# Estimates from a network trained on simulations

formula & symmetry & theory & remark & result \\
\hline
Y$_{7}$N$_{6}$F$_{2}$ & P$\bar{3}$ & ML-r²SCAN+rVV10 & without LO-TO splitting & top zone-centre optical mode 582 1/cm \\
DyZr$_{3}$N$_{2}$ & Pmma & ML-r2SCAN meta-GGA & - & ħω_p 2.82 eV \\
amorphous BaZrLaSiO$_{x}$N$_{y}$ (Ba:Zr:La:Si = 43:20:20:17, O:N = 93:7) & - & ML-r²SCAN+rVV10 & a learned potential made the glass & energy of formation ΔE$_{f}$ -3.26 eV per atom \\
hexagonal InGaO$_{3}$(0001) covered by rhombohedral GST124(0001) & - & ML-r²SCAN+rVV10 with HSE06 band edges & - & valence band step from InGaO$_{3}$ to GeSb$_{2}$Te$_{4}$ 3.18 eV \\